{"formula": "Ag2CuAu3Sb4", "sg": "P-4m2", "xc": "ML-r2SCAN+rVV10", "unscreened Drude ħω_p [eV]": 5.25}
{"formula": "La2Zn3Rh", "sg": "P-42c", "xc": "ML-r2SCAN meta-GGA", "unscreened Drude ħω_p [eV]": 3.10}